The following values are all machine-learning estimates of the named functional's results, rather than calculations or measurements. Some random noise has been added.

Based on ML-estimated r2SCAN, the relaxed work of separation (impurity left on the energetically preferred surface) for In(101) on N-ended ε-Fe2N-type Ta2N(-12-11) with Si at a coverage of 0.82 ML trapped beneath the film (remark: not checked against measurements) is estimated at about 0.83 J/m2.
The ML-estimated HSE06 neutral-pair binding energy (positive when the pair is more stable than its separate neutral parts) for the first-neighbour pair formed by a single S interstitial and Sc at a site normally held by Al in α-Al2O3 is about 1.3 eV.
Here the binding energy (energy released when two neutral defects form a neutral pair) for the H-on-O substitution and an extra S atom between lattice sites in adjacent positions in the bixbyite In2O3 lattice is given by ML-estimated HSE06 as 3.5 eV.
In ML-estimated r2SCAN, the bulk-to-interface segregation energy associated with the Ta interstitial at the interface that Si(001) forms with LaGe (relaxed from COD 7222537) (remark: an idealized interface) is -1.5 eV.
Next is β-silicon nitride-type Si3N4(0001) coated with Pt(001), with H at 0.60 monolayer coverage at the boundary (remark: not checked against measurements), where ML-estimated r2SCAN puts the relaxed work of separation (impurity left on the energetically preferred surface) at 1.13 J/m2.
The short answer is that the ML-estimated r2SCAN segregation energy (minimum dopant energy over interface sites minus its energy within the semiconductor) for one Al atom in an interstitial position at an interface site in the LaSe/Si(111) stack (remark: an idealized interface) is -2.3 eV.
For the nearest-neighbour pair of the Cl_i defect and a substitutional Zr atom in germanium, ML-estimated HSE06 gives the defect-pair binding energy (all species neutral, positive for attraction) as 2.04 eV.
The ML-estimated HSE06 value of the pair binding energy (energy of the isolated neutral defects minus that of the neutral pair) for monolayer MoS2 containing the V_S defect and Sn at a site normally held by Mo as nearest neighbours is 2.0 eV.
Turning to a defect pair in WSe2 (P63/mmc) with interstitial Ag next to the W monovacancy, the ML-estimated HSE06 neutral binding energy (referenced to the two isolated neutral defects, positive if pairing is favoured) amounts to 2.03 eV.
For the bulk-to-interface segregation energy for an interface between amorphous Ga0.7La0.3O1.5 and Si(001) containing the In-on-Si substitution (remark: an idealized interface; a learned potential made the glass), the ML-estimated r2SCAN value is -0.1 eV.
The entry for an interface holding Cl at an areal density of 13.0 nm^-2 between Cr(110) and FeB-type TiB(101) (remark: not checked against measurements) records the ML-estimated r2SCAN interfacial work of separation as 1.72 J/m2.
The ML-estimated r2SCAN data give the relaxed adhesion energy (work per area to split the interface, minimized over which surface keeps the impurity) for Co(0001) bonded to zircon-type ScPO4(100) with P at 0.64 monolayer coverage in between (remark: not checked against measurements) as 0.1 J/m2.
For reference, the ML-estimated r2SCAN segregation energy (negative when the best interface site is more stable than a site inside the semiconductor) for the Na_i defect at the junction of amorphous Hf0.6Mg0.4O1.6 and Si(001) (remark: an idealized interface; a learned potential made the glass) is -3.27 eV.
The predicted impurity-modified work of separation for TiN(001) bonded to rock salt-type NaCl(001) with F at 6.5 atoms per nm² in between (remark: not checked against measurements), using ML-estimated r2SCAN, is about 0.4 J/m2.
For a system consisting of an interface between Sc2Pt and Si(111) containing an extra Zr atom between lattice sites (remark: an idealized interface), the ML-estimated r2SCAN interface segregation energy (lowest-energy interface site minus semiconductor bulk site) is about -0.6 eV.
ML-estimated HSE06 defect binding energy (pair and separate parts all uncharged, positive means bound) for a pair of adjacent defects in BAs (F-43m) comprising the Ni_B substitutional defect and an extra Li atom between lattice sites: 1.26 eV.
Going by ML-estimated r2SCAN, the relaxed work of separation for the CuZn(110)/Mo2C(111) (ζ-Fe2N structure) junction incorporating a sheet density of 3.4e14 F atoms per cm² (remark: not checked against measurements) should be 1.3 J/m².
The defect-pair binding energy for Ni at an interstitial site adjacent to a substitutional In atom in silicon (remark: all defects neutral), according to ML-estimated HSE06, is about 1.3 eV.
